Approximate values: calculated results with some random noise added.

The interfacial segregation energy relative to bulk Al<sub>0.25</sub>Ga<sub>0.75</sub>As obtained with approximate DFT-r2SCAN for interfacial As-site Se in the Al<sub>0.25</sub>Ga<sub>0.75</sub>As/GaAs(001) heterostructure (1.56×10¹⁴/cm²) is -0.01 eV.
The short answer is that the approximate r2SCAN+rVV10 with HSE06 band edges conduction-band edge of Mo<sub>0.75</sub>W<sub>0.25</sub>Te<sub>2</sub> above that of PtTe<sub>2</sub> for the Mo<sub>0.75</sub>W<sub>0.25</sub>Te<sub>2</sub>/PtTe<sub>2</sub> vdW heterojunction is 0.28 eV.
The approximate dielectric-dependent hybrid + spin-orbit coupling data give the valence-band edge of β-Al<sub>0.75</sub>In<sub>0.25</sub>GaO<sub>3</sub> above that of β-Al<sub>0.75</sub>Ga<sub>1.25</sub>O<sub>3</sub> for the β-Al<sub>0.75</sub>In<sub>0.25</sub>GaO<sub>3</sub>/β-(Al<sub>0.375</sub>Ga<sub>0.625</sub>)<sub>2</sub>O<sub>3</sub> heterojunction grown on β-Al<sub>0.75</sub>In<sub>0.25</sub>GaO<sub>3</sub>(010) (remark: this method failed a lab check: barrier for holes) as about 0.1 eV.
Entry for the Si<sub>0.75</sub>Ge<sub>0.25</sub>/Si(110) interface containing Li interstitials (1.19×10¹⁴/cm²) (remark: the alloy is an ordered stand-in): approximate DFT-HSE06 segregation energy from bulk Si = about -0.1 eV.
Q: What is the approximate PBE0 binding energy E<sub>b</sub> (S<sub>O</sub><sup>••••••</sup> + Sc<sub>Hf</sub>′ → (S<sub>O</sub>-Sc<sub>Hf</sub>)<sup>•••••</sup>, positive means attraction) for Sc on the Hf site next to S on the O site in baddeleyite-type hafnium oxide (remark: S_O–Sc_Hf(+5) may not be converged; the host may rearrange around S_O(+6); S_O(+6) may not be converged; a level of S_O–Sc_Hf may be missing)? A: 2.18 eV.
Evaluating the segregation energy from bulk Ge for Sn substituting for Ge or Si at the Ge/Si(001) heterointerface (0.84×10¹⁴/cm²) with approximate DFT-r2SCAN gives 0.05 eV.
In the case of Si on the Hf site next to In on the Hf site in baddeleyite-type hafnium oxide, the binding energy E<sub>b</sub> (neutral pair from neutral constituents, positive means attraction) from approximate DFT-HSE06 is about 1.17 eV.
In the case of an interstitial H atom next to an In vacancy in cubic indium oxide (remark: the host may rearrange around v_In–H_i(+2); the host may rearrange around v_In(+1)), the binding energy E<sub>b</sub> (V<sub>In</sub><sup>•</sup> + H<sub>i</sub><sup>•</sup> → (V<sub>In</sub>-H<sub>i</sub>)<sup>••</sup>, positive means attraction) from approximate PBE0 is 1.1 eV.
The predicted (+3/+1) defect level above the top of the valence band for Ti on the Hf site next to N on the O site in polar orthorhombic hafnium oxide (Pca2<sub>1</sub>), using approximate DFT-HSE06, is about 1.35 eV.
At the approximate DFT-HSE06 level, the metastable (0/-1) defect level below the bottom of the conduction band for a Zr vacancy next to W on the Hf site in monoclinic HfZrO<sub>4</sub> (HZO) (Pc, ordered alloy) (remark: a level of W_Hf–v_Zr may be missing) is 3.77 eV.
Based on approximate r2SCAN+rVV10, the work per unit area to separate the interface into two free surfaces for Cu<sub>15</sub>Si<sub>4</sub>(110) on V<sub>2</sub>AlC(0001) is estimated at about 4.21 J m-2.
Next is a Σ13(320) boundary in rhodium with sulfur occupying interstice 1 and with silicon and phosphorus replacing the host atoms at the loose and tight sites respectively, where approximate r2SCAN (VASP, on a learned potential's structure, coarse mesh) puts the ΔE<sub>seg</sub> per defect at -1.02 eV.
This section concerns the SiO<sub>2</sub>–GaIn interface (remark: a learned potential made the glass), whose work of separation with slabs frozen at the interface geometry in approximate DFT-r2SCAN is 0.54 J m-2.
The predicted metastable (+5/+4) defect level above the top of the valence band for an interstitial H atom next to N on the O site in monoclinic zirconia (P2<sub>1</sub>/c) (remark: N_O–H_i(+5) may not be converged), using approximate DFT-HSE06, is about 1.08 eV.
Property: binding energy E<sub>b</sub> (Fermi energy at the conduction band edge, positive means attraction); system: an interstitial H atom next to Fe on the Ga site in wurtzite gallium nitride (P6<sub>3</sub>mc); approximate DFT-HSE06 value: about 0.45 eV.
Note on interstitial Cl at the Al<sub>0.5</sub>Ga<sub>0.5</sub>As/GaAs(001) interface (1.56×10¹⁴/cm²): interfacial segregation energy relative to bulk Al<sub>0.5</sub>Ga<sub>0.5</sub>As with approximate DFT-HSE06 is about 0.0 eV.
The Schottky barrier to the valence band for the single-layer TiS<sub>3</sub>/1T-TaS<sub>2</sub> interface (remark: this method failed a lab check: a barrier's change between two contacts, against spectra), according to approximate r2SCAN+rVV10 with HSE06 band edges, is -0.18 eV.
